Surrogate-model predictions

| crystal | system | functional | activation energy for migration [eV] |
|---|---|---|---|
| hafnon, HfSiO4 | Ar on interstitial sites, q = -2 | ML-predicted r2SCAN | 0.62 |